# ML estimates

Calculations on La4RuGaTe2 in R-3m with ML-r2SCAN yield a longitudinal elastic wave velocity (v_l) of 3.6 km s⁻¹. With ML-r2SCAN, we obtain for Ta6Mo5Si in Immm a longitudinal elastic wave velocity (v_l) of 5.2 km s⁻¹.